ML estimates for materials that may not exist (not calculations).

With ML-HSE06+SOC, we obtain for the indium arsenide–In0.9375Al0.0625As0.8125Sb0.1875 heterointerface (substrate: InP(001)) (remark: this method failed a lab check) an electron barrier from the first layer into the second of 0.13 eV. With ML-r2SCAN, we obtain for Mn2Cd3O7 (space group I4/mmm, tetragonal) a shear modulus of 85 GPa. With ML-r2SCAN, we obtain for a-ZrO2 covered by CaY (remark: a learned potential made the glass) a unrelaxed work of separation of 4.06 J/m². Calculations on Ge5As2P3 (space group I4/m, tetragonal) with ML-r2SCAN yield a bulk modulus of 53 GPa. Calculations on a-ZrO2 covered by crystalline AuZr with ML-r2SCAN (remark: a learned potential made the glass; this method failed a lab check) yield an effective work function of 3.67 eV. With an ML model of a dielectric-dependent hybrid+SOC, we obtain for the K0.5Ag0.5TaO3–sodium antimonate heterointerface (substrate: SrTiO3(001)) (remark: this method failed a lab check) an electron barrier from the first layer into the second of -1.17 eV. Calculations on Y3(SeO3)4F (space group P63mc) with ML-HSE06 yield an estimated band gap of 5.85 eV. Calculations on Zr3ZnC (space group Cmcm) with ML-r2SCAN yield a bulk modulus of 130 GPa. With ML-r2SCAN+rVV10, we obtain for amorphous La0.68Si0.32O1.249N0.274 (remark: a learned potential made the glass) a formation energy of -3.16 eV/atom. Calculations on a-SiO2/(Dy,Rb)Ox/a-HfO2 (Dy:Rb = 75:25 in the interlayer) with ML-r2SCAN (remark: a learned potential made the glass; this method failed a lab check; the HfO2 is largely crystalline) yield a threshold shift of -0.798 V. With ML-r2SCAN, we obtain for Au3CoSi2 (space group C2/m, monoclinic) an estimated band gap of 0.00 eV. Calculations on amorphous Ta48Si40Al12 oxynitride with 17% N with ML-r2SCAN (remark: a learned potential made the glass) yield an estimated gap with tail states of 2.83 eV. Calculations on the V_H defect in HgOHBr (space group Pnma, orthorhombic) with ML-HSE06 (remark: further charges may be stable) yield a transition level above valence band (0/-1) of 1.17 eV. With ML-r2SCAN, we obtain for a-SiO2/(Ho,Zr)Ox/a-HfO2 (Ho:Zr = 75:25 in the interlayer) (remark: a learned potential made the glass; this method failed a lab check; the HfO2 is largely crystalline) a threshold shift of -0.278 V. With ML-r2SCAN+rVV10, we obtain for InGaO3(11-20) with a titanium disilicide (001) [Cmcm] overlayer (remark: this method failed a lab check) a work of separation of 1.89 J/m². With ML-r2SCAN, we obtain for SnPd4NiSi (space group P-42m, tetragonal) a shear modulus of 53 GPa.